Approximate values from a learned model for materials that may not exist (not first-principles results)

According to ML-r2SCAN+rVV10, orthorhombic InSn₂Bi [Pmmn, #59] has a R at λ = 450 nm of 82 %.

According to ML-r2SCAN, Co3Ga4 [Im-3m] has a R at λ = 450 nm of 38 %.

According to ML-r2SCAN, tetragonal Sr₂TaIr₁₄Pd₃Rh₂ [P-4m2, #115] has a R at λ = 450 nm of 65 %.

According to ML-r2SCAN, orthorhombic ScAlB₃ [Cmcm, #63] has a R at λ = 450 nm of 43 %.

At the ML-r2SCAN level, rhombohedral Sc₃Rh₈Mn [R3m, #160] shows a R at λ = 450 nm of 63 %.

According to ML-r2SCAN, CaAu2Al5 [Immm] has a R at λ = 450 nm of 66 %.

According to ML-r2SCAN, rhombohedral Mg₃ZnCrW₇Au₁₂ [R3m, #160] has a R at λ = 450 nm of 56 %.

At the ML-r2SCAN level, cubic SnBa₇ [Fm-3m, #225] shows a R at λ = 450 nm of 48 %.

According to ML-r2SCAN, rhombohedral Mg₃Sn₃Zn₂ [R-3m, #166] has a R at λ = 450 nm of 74 %.

At the ML-r2SCAN level, tetragonal Sc₄Al₉V₂Pt₉ [P4/mmm, #123] shows a R at λ = 450 nm of 49 %.

At the ML-r2SCAN level, monoclinic Rh₄Ga₄Sn [C2/m, #12] shows a R at λ = 450 nm of 46 %.

At the ML-r2SCAN level, monoclinic Zr₃Ru₂Al₄ [C2/m, #12] shows a R at λ = 450 nm of 50 %.

At the ML-r2SCAN level, orthorhombic Al₄Cu₃Tc₂Sn₃Hg [Cmm2, #35] shows a R at λ = 450 nm of 53 %.

At the ML-r2SCAN level, hexagonal MnCoSb [P-62m, #189] shows a R at λ = 450 nm of 47 %.

According to ML-r2SCAN, orthorhombic Sc₆Nb₃GeSb₂S₁₅ [Pmm2, #25] has a R at λ = 450 nm of 36 %.

At the ML-r2SCAN level, LaIrAu [Imma] shows a R at λ = 450 nm of 52 %.